ML-r²SCAN+D3 predicts that amorphous germanium-arsenic-selenium-sulfur (13 at.% Ge, 18 at.% As, 43 at.% Se and 26 at.% S) (remark: a learned potential made the glass) has a formation energy of -0.1 eV/atom.